Machine-learning estimates, not calculations

compound  method  remark  W_sep [J/m^2]
cubic KF(100) with an orthorhombic Bi2TeO6(010) overlayer  ML-predicted r2SCAN+rVV10  -  0.75
cubic RuSi(100) with a tetragonal WSi2(001) overlayer  ML-predicted r2SCAN+rVV10  this method failed a lab check: work of separation  4.42
orthorhombic Pd3S(001) with an orthorhombic Ni2Ge(001) overlayer  ML-predicted r2SCAN+rVV10  -  2.91
tetragonal ZnIn2Te4(100) with a tetragonal MgSiAs2(101) overlayer  ML-predicted r2SCAN+rVV10  -  0.75
hexagonal Ti3Se4(10-10) with a cubic V3Sb(100) overlayer  ML-predicted r2SCAN+rVV10  -  2.32
cubic RbAu(110) with a rhombohedral KBiS2(10-14) overlayer  ML-predicted r2SCAN+rVV10  -  0.46
orthorhombic AlTaO4(010) with a cubic V3Ge(110) overlayer  ML-predicted r2SCAN+rVV10  this method failed a lab check: work of separation  2.44
Ce(111)/WC-terminated W2C(110) (ζ-Fe2N structure) stack  ML-predicted r2SCAN+rVV10  this method has passed no lab check, and failed one on pairs that react  4.27